At the ML-r2SCAN+rVV10 level, an Al(110) contact to single-layer α-In2Se3 (octahedral In down) shows a unrelaxed work of separation of 1.70 J/m².

At the ML-r²SCAN level, orthorhombic Ga5Pt6Zn in Immm shows a plasma frequency of 6.67 eV.

According to ML-r2SCAN+rVV10, the (0001) hexagonal TiCuBi surface in P63/mmc has a work function of 3.70 eV.

According to ML-r2SCAN+rVV10, a hcp Os(0001)/cubic RbI(100) stack (remark: this method failed a lab check) has a work of separation of 0.56 J/m².

According to ML-PBEsol, Sc4IrTe in Pnma has a phonon-limited resistivity at 300 K of 171 μΩ cm.

According to ML-r²SCAN, triclinic Y5AlCr3NiS19 in P-1 has a hole mass of 2.84 m_e.

According to ML-r2SCAN+rVV10 with HSE06 band edges, trigonal HfS2(0001) on monoclinic ScTaO4(010) has a valence offset (film less substrate) of 1.10 eV.

According to ML-r²SCAN, rhombohedral Al16Tl3Cr3Ga4Pt20 in R3m has a plasma frequency of 3.15 eV.

At the ML-r2SCAN+rVV10 level, P2Br5Cl5 in P4/n shows an electron effective mass of 1.53 electron masses.

At the ML-r²SCAN level, a neutral Nb vacancy in rhombohedral Ag2TaNbO6 in R3 (Nb-rich growth conditions) shows a formation energy of 13.22 eV.

At the ML-r2SCAN+rVV10 with HSE06 band edges level, a TaS2 contact to single-layer GaSe (remark: this method failed a lab check) shows an electron barrier of 2.45 eV.

At the ML-r²SCAN level, Ti3N4 in Fd-3m (at 300 K) shows an isotopically pure lattice thermal conductivity of 5.7 W/(m K).